Surrogate-model predictions

formula & theory & remark & work of separation [J m-2] \\
\hline
NbB(111) covered by Bi(0001) & ML-r2SCAN+rVV10 & - & 1.55 \\
C2/m CuAl(10-1) on P-3m1 CaMg2Bi2(0001) & ML-r2SCAN+rVV10 & this method failed a lab check: work of separation & 1.58 \\
GdAlO₃(001) covered by ScPt(110) & ML-r2SCAN+rVV10 & this method failed a lab check: work of separation & 1.53 \\
LaRhO₃(110) covered by TiGa₃(112) & ML-r2SCAN+rVV10 & this method failed a lab check: work of separation & 2.84 \\